Formula & Functional & Unrelaxed work of separation [J/m²] \\
\hline
TiN(100)/1L-WSSe (S side down) contact & ML-r²SCAN+rVV10 & 0.7 \\
Sn(101)/1L-BiOI contact & ML-r²SCAN+rVV10 & 0.3 \\
NiTe$_{2}$/1L-BiOI contact & ML-r²SCAN+rVV10 & 0.2 \\
Sn(101)/1L-PtS$_{2}$ contact & ML-r²SCAN+rVV10 & 0.5 \\
AuAl$_{2}$(111)/1L-GaTe contact & ML-r²SCAN+rVV10 & 0.4 \\
Ru(10$\bar{1}$1)/1L-PdSe$_{2}$ contact & ML-r²SCAN+rVV10 & 4.4 \\
monolayer MoSSe (S side down) on TiN(100) & ML-r²SCAN+rVV10 & 0.8 \\
RhTe$_{2}$/1L-HfS$_{2}$ contact & ML-r²SCAN+rVV10 & 0.3 \\
Ti(0001)/1L-SnO contact & ML-r²SCAN+rVV10 & 1.7 \\
Au(111)/1L-ZrS$_{3}$ contact & ML-r²SCAN+rVV10 & 0.5 \\
MoSi$_{2}$(110)/1L-h-BN contact & ML-r²SCAN+rVV10 & 0.4 \\
monolayer SnO on Cu3Au(111) & ML-r²SCAN+rVV10 & 1.2 \\
Pd(111)/1L-phosphorene contact & ML-r²SCAN+rVV10 & 2.8 \\
monolayer BiOBr on Al(110) & ML-r²SCAN+rVV10 & 0.3 \\
RuAl(110)/1L-HfS$_{2}$ contact & ML-r²SCAN+rVV10 & 1.6 \\
Pd(100)/1L-PtSe$_{2}$ contact & ML-r²SCAN+rVV10 & 1.8 \\
PtTe/1L-PtTe$_{2}$ contact & ML-r²SCAN+rVV10 & 0.4 \\
Ni(111)/1L-WSSe (S side down) contact & ML-r²SCAN+rVV10 & 1.3 \\
HfTe$_{2}$/1L-SnS contact & ML-r²SCAN+rVV10 & 0.3 \\
VTe$_{2}$/1L-WSi$_{2}$N$_{4}$ contact & ML-r²SCAN+rVV10 & 0.3 \\
Au(100)/1L-PtS$_{2}$ contact & ML-r²SCAN+rVV10 & 0.9 \\
Sc(0001)/1L-α-In$_{2}$Se$_{3}$ (tetrahedral In down) contact & ML-r²SCAN+rVV10 & 6.2 \\
Sb(01$\bar{1}$2)/1L-Bi$_{2}$Se$_{3}$ contact & ML-r²SCAN+rVV10 & 0.3 \\
Bi(0001)/1L-ZrSe$_{3}$ contact & ML-r²SCAN+rVV10 & 0.5 \\